Surrogate-model predictions

When migration of the Re_Zn–V_Zn pair in zinc-blende ZnS [F-43m] (neutral) is calculated with surrogate r²SCAN, the migration barrier is 2.01 eV.

We ran ML-estimated HSE on the (Mg_Hf + Mg_Zr) complex in monoclinic ordered Hf0.5Zr0.5O2 [Pc] (alloy in an ordered configuration) and found that its binding energy of the complex ((Mg_Hf–Mg_Zr)^{×} from Mg_Hf^{×} + Mg_Zr^{×}, positive if bound) is 1.54 eV.